Surrogate-model predictions

Boron interstitial migration in rutile germanium dioxide (+3 charge state) was studied in ML-estimated r²SCAN, where its migration barrier equals 0.9 eV.